# Estimates from a network trained on simulations for known or invented materials

Calculations on SnNbTiN (P-6m2, no. 187) with ML-DFT (PBEsol) yield a bulk modulus of 169 GPa.

Calculations on the (114) surface of TiCuSe (P42/mmc) with ML-r2SCAN meta-GGA yield an E_vac − E_F of 4.1 eV.